A fitted model's guesses for possibly hypothetical materials (not first-principles results):

ML-r2SCAN+rVV10 run on silicon aluminum yttrium oxide glass (Si0.6Al0.25Y0.15O1.8) (remark: a learned potential made the glass) finished: density = 2.89 g/cm³
ML-r2SCAN+rVV10 run on Ta(110) on Nb2O5(110) (remark: this method failed a lab check) finished: work of separation = 2.66 J/m²
ML-r2SCAN+rVV10 run on TaS2 contact to MoSe2 monolayer finished: unrelaxed work of separation = 0.35 J/m²
ML-r2SCAN, averaged at 300 K, over all directions run on trigonal magnesium strontium oxide (Mg2SrO3) in P-3m1 finished: mean hole mass = 1.75 mₑ
ML-DFT (r2SCAN) run on Ta with As in solid solution (550 K) finished: free energy of segregation to grain boundaries = -1.44 eV
ML-DFT (r2SCAN) run on body-centered cubic Al, dilute Sc impurity finished: heat of solution from its element = -1.19 eV
ML-DFT (r2SCAN) run on LaSr3TcO6 in R-3c finished: hole mass = 5.3 m_e
ML-r2SCAN+rVV10 run on bilayer Mn3Se4 (remark: this method failed a lab check) finished: work of separation = 0.458 J/m²
ML-r2SCAN+rVV10 run on silicon phosphorus sodium barium oxide glass (Si0.43P0.3Na0.19Ba0.08O1.785) (remark: a learned potential made the glass) finished: Young's modulus = 45.1 GPa
an ML model of a dielectric-dependent hybrid + SOC run on CaHfO3/K0.5Ag0.5TaO3 heterostructure, (001) orientation, at the in-plane lattice constant of Ba0.5Pb0.5SnO3 (remark: this method failed a lab check) finished: hole barrier from the first layer into the second = -0.59 eV
ML-DFT (r2SCAN) run on Ra5NS4 in I4/mmm finished: plasma frequency = 0.80 eV
ML-r2SCAN+rVV10 with HSE06 band edges run on TaAs2(20-1)/ScAl3N4(010) [wurtzite (11-20)] stack (remark: this method failed a lab check) finished: electron barrier = 2.43 eV
ML-DFT (r2SCAN) run on trigonal palladium rhodium telluride (PdRh2Te4) in P3m1 finished: formation energy = -0.38 eV/atom
ML-r2SCAN with HSE06's shift run on SiPON glass (23.3 at.% Si, 13.1 at.% P, 31.8 at.% O and 31.8 at.% N) (remark: a learned potential made the glass; this method failed a lab check) finished: estimated Tauc gap = 5.21 eV
ML-r2SCAN+rVV10 run on Nb3Se4(10-10) deposited on PdHg(101) (remark: this method failed a lab check) finished: work of separation = 1.33 J/m²
ML-r2SCAN+rVV10 run on Li2NiVS4 in Fddd finished: estimated band gap = 0.18 eV
ML-r2SCAN+rVV10 run on Ra6RhN in C2/m finished: plasma frequency = 1.72 eV
ML-r2SCAN+rVV10 run on monoclinic BeAl2SiO6 in C2 finished: bulk modulus = 213 GPa
ML-DFT (r2SCAN) run on hexagonal AgPb3SiO4Br3 in P63 finished: electronic permittivity by r2SCAN = 4.41
ML-DFT (r2SCAN) run on orthorhombic intermetallic ZrIrIn in Pnma finished: bulk modulus = 146 GPa
ML-hybrid DFT (HSE06) run on monoclinic C4H10N8NiS2 in C2/c finished: estimated band gap = 3.87 eV
ML-r2SCAN+U run on triclinic barium manganese oxide (Ba3Mn7O10) in P1, (10-1) facet finished: ionization energy = 2.87 eV
ML-r2SCAN+rVV10 with HSE06 band edges run on MoSeO in P-3m1, Se on O's site, in the growth that favours it most (remark: further charges may be stable) finished: formation energy with Fermi level in mid gap = 0.85 eV
ML-hybrid DFT (HSE06) run on Hf2V2O9 in C2/c finished: estimated band gap = 4.15 eV
ML-r2SCAN with hybrid band edges run on a-MgO0.61N0.26 deposited on InP (remark: a learned potential made the glass; this method failed a lab check) finished: electron barrier = 1.11 eV
ML-DFT (r2SCAN) run on Ca2Si7O16 in P-4b2 finished: static dielectric constant = 6.55
ML-r2SCAN with HSE06's shift run on Ti-doped HfO2 glass (4 cation % Ti) (remark: a learned potential made the glass; this method failed a lab check) finished: estimated Tauc gap = 4.76 eV
ML-DFT (r2SCAN) run on rhombohedral intermetallic Mn3Pt4 in R3, (11-23) facet finished: surface energy = 1.79 J/m2
ML-r2SCAN+rVV10 run on Rb14V7Te7S15 in P3 finished: mean electron effective mass = 10.5 m_e
ML-DFT (r2SCAN) run on film of crystalline Pt3Ti on a-SiO2 (remark: a learned potential made the glass) finished: unrelaxed work of separation = 1.40 J/m²
ML-r2SCAN+rVV10 run on SrGa2Te4(110) deposited on RbCaF3(100) (remark: this method failed a lab check) finished: work of separation = 0.42 J/m²
ML-DFT (r2SCAN) run on monoclinic barium lead gallium oxide (Ba2PbGa6O12) in Cm finished: shear modulus = 35.1 GPa